Task: estimate the ML-r2SCAN+rVV10 result for a Ge2As2Te5(0001) [P-3m1]/Cu2SnTe3(101) [Imm2] stack (remark: this method failed a lab check).
Answer: interface separation energy 0.34 J/m²

Q: What does ML-r2SCAN+rVV10 give for a CaMg2Sb2(0001) [P-3m1]/Mg(0001) [P63/mmc] stack (remark: this method failed a lab check)?
A: The interface separation energy is 0.83 J/m².

Task: estimate the ML-r2SCAN+rVV10 result for a BaCu2O2(100) [I41/amd]/Au(111) [Fm-3m] stack (remark: this method failed a lab check).
Answer: interface separation energy 1.31 J/m²

Task: estimate the ML-r2SCAN+rVV10 result for a Nb2B3(010) [Cmcm]/MgTe(110) [F-43m] stack (remark: this method failed a lab check).
Answer: interface separation energy 1.62 J/m²

Task: estimate the ML-r2SCAN+rVV10 result for a MoO2(10-1) [P21/c]/Rh2P(100) [Fm-3m] stack, coincidence cell 3 (remark: this method failed a lab check).
Answer: interface separation energy 2.54 J/m²

Q: What does ML-r2SCAN+rVV10 give for a MgTiO3(10-14) [R-3]/Mg4Ta2O9(0001) [P-3c1] stack (remark: this method failed a lab check)?
A: The interface separation energy is 1.12 J/m².

Task: estimate the ML-r2SCAN+rVV10 result for a CuS(0001) [P63/mmc]/MgMoN2(10-12) [P63/mmc] stack (remark: this method failed a lab check).
Answer: interface separation energy 1.81 J/m²

Q: What does ML-r2SCAN+rVV10 give for a CuGaS2(110) [I-42d]/Cu2GeTe3(010) [Imm2] stack (remark: this method failed a lab check)?
A: The interface separation energy is 0.42 J/m².

Task: estimate the ML-r2SCAN+rVV10 result for an AlAsO4(10-12) [P3121]/InF3(0001) [R-3c] stack (remark: this method failed a lab check).
Answer: interface separation energy 1.88 J/m²

Q: What does ML-r2SCAN+rVV10 give for a MoGe2(001) [Pnma]/RuAl(100) [Pm-3m] stack (remark: this method failed a lab check)?
A: The interface separation energy is 5.39 J/m².

Task: estimate the ML-r2SCAN+rVV10 result for a Mo5Ge3(100) [I4/mcm]/Al2O3(01-12) [R-3c] stack (remark: this method failed a lab check).
Answer: interface separation energy 1.36 J/m²

Q: What does ML-r2SCAN+rVV10 give for Pnma LaYO3(110) on P63/mmc MoSe2(0001) (remark: this method failed a lab check)?
A: The interface separation energy is 0.39 J/m².